crystal & space group & system & theory & result \\
\hline
Zr$_3$ScBi$_2$ (0 1 1) & Immm, orthorhombic & - & ML-r2SCAN & tensile surface stress averaged over directions 1.00 N/m \\
Mg$_5$Ni$_2$ & Ibam, orthorhombic & - & ML-r2SCAN & resistivity times mean free path along worst axis 14.8 ×10⁻¹⁶ Ω m² \\
Ca$_4$PdCu & C2/c, monoclinic & - & ML-r2SCAN & states at Fermi level with spin-orbit coupling 0.593 per eV per atom \\
Rb2KTlCl6 & P21/c & - & ML-r²SCAN+rVV10 & distance to the next conduction band 0.13 eV \\
LaPdSiN & P4/nmm, tetragonal & - & ML-r2SCAN & reflectance (650 nm) 29.7 % \\
Zn(NH$_2$)$_2$ & P2$_1$/c, monoclinic & - & ML-r2SCAN & highest phonon frequency 3570 cm-1 \\
junction between Si$_{0.65625}$Ge$_{0.34375}$ and Si$_{0.9375}$Ge$_{0.0625}$, pseudomorphic on Si$_{0.90625}$Ge$_{0.09375}$(001) & - & - & ML-HSE06 with spin–orbit coupling & estimated first layer's gap 0.92 eV \\
YbPtAl$_2$ & Immm, orthorhombic & - & ML-r2SCAN & longitudinal sound speed 4.21 km/s \\
Mg4NiPtSi2 & P-6m2 & - & ML-r2SCAN & elastic constant (C33) 147 GPa \\
CoFe$_2$PdO$_6$ & R3, rhombohedral & 300 K & ML-r²SCAN+U & lattice thermal conductivity (c) 13.7 W/(m K) \\
Ca$_{12}$Y$_6$Ta$_9$Cu$_2$Sb$_{27}$ & P1, triclinic & - & ML-r2SCAN & reflectance (633 nm) 39.5 % \\
Sr$_5$HfZn$_2$Si$_4$O$_{17}$ & C2/c, monoclinic & 300 K & ML-r2SCAN & lattice thermal diffusivity 0.87 mm²/s \\
Mg4Zn3Sn & P4/mmm & - & ML-r2SCAN & mean interband ε2 from 800 to 2500 nm 39.9 \\
Sc5TeS5 & C2/m & - & ML-r2SCAN & universal anisotropy index 0.57 \\
YRhZn & Cmcm & - & ML-r2SCAN & reflectance (650 nm) 54.3 % \\
defect chalcopyrite magnesium gallium selenide & - & - & ML-r²SCAN+rVV10 and r²SCAN & hole polaron binding 40 meV \\
La$_2$Se$_2$O & Cmcm, orthorhombic & - & ML-r2SCAN & hole Frohlich coupling 2.07 \\
Ba$_3$GdCrS$_6$ & R$\bar{3}$c, rhombohedral & - & ML-r²SCAN+rVV10 & estimated least direct gap 1.93 eV \\
La2WSi6 & C222 & - & ML-r2SCAN & interband ε2 (1.25 eV) 23.0 \\
KCaV$_3$O$_9$ & Pnma, orthorhombic & - & ML-r2SCAN & electron density of states mass 10.0 m_e \\
Sr$_2$Ti$_3$Nb$_4$O$_{18}$ & P2$_1$/c, monoclinic & neutral missing O atom ($\mathrm{V_{O}}$) & ML-r²SCAN+U & change of the net moment by a vacancy 0.010 μB \\
NdCoGa4 & F222 & - & ML-r2SCAN & mean sound speed 2.74 km/s \\
Ti$_2$Nb$_3$Cu$_2$ & C2/m, monoclinic & - & ML-r2SCAN & interband ε2 (1.25 eV) 43.4 \\
ReNiSn$_4$ & I4/mcm, tetragonal & - & ML-r2SCAN & states at the Fermi level 0.513 per eV per atom \\